| Crystal | Space group | Case | Method | Remark | Result |
|---|---|---|---|---|---|
| V4SnGeS4O4 | R3 | - | ML-r2SCAN+U | - | bulk modulus 61 GPa |
| FeNi | #166 | (0001)-oriented surface | ML-RPBE | - | adsorption energy of CO by RPBE -1.28 eV |
| BeP2 | P41212 | (110) surface, from the bulk band edges | ML-HSE06 | - | ionization energy 5.87 eV |
| Sr6CaZr(BO3)6 | R-3 | Ta on Zr's site | ML-DD-RSH-CAM | further charges may be stable | transition level above valence band (0/-1) 6.30 eV |
| BaIn2La2O7 | #139 | - | ML-r2SCAN+U and HSE06 | - | electronic permittivity 4.09 |
| CsO8Se2V | #147 | - | ML-r2SCAN+U and HSE06 | - | electronic permittivity 2.85 |
| GaHo2NbO7 | #74 | - | ML-r2SCAN | - | static dielectric constant 47.8 |
| Ba24Cu6Ni2Ti | #146 | - | ML-r2SCAN+rVV10 | - | formation energy 0.07 eV/atom |
| CaK4O12U3 | #229 | V_O⁰ center, in the oxygen-rich limit | ML-HSE06 | - | formation energy 4.28 eV |
| NiPt7ScZr | #139 | - | ML-r2SCAN | - | bulk modulus 223 GPa |
| PtSb/4H-SiC(0001) | - | - | ML-r2SCAN with HSE06 band edges | this method failed a lab check | electron barrier 1.59 eV |
| Cd2Pt | #15 | - | ML-r2SCAN | - | plasma frequency 5.97 eV |
| H15NSn11Te2 | #4 | - | ML-HSE06 | - | predicted band gap 1.56 eV |
| Ni2SbTe2 in bilayer form | - | - | ML-r2SCAN+rVV10 | this method failed a lab check | work of separation 0.423 J/m² |
| La0.5Sm0.5O1.09N0.27/SiGe | - | - | ML-r2SCAN with hybrid band edges | a learned potential made the glass; this method failed a lab check; 4f levels left out | electron barrier 1.33 eV |
| Cs2Ga2Te5 | #15 | V_Ga center, at the chemical potential limit most favorable to the defect | ML-r2SCAN+rVV10 with HSE06 band edges | further charges may be stable | formation energy with Fermi level in mid gap 0.96 eV |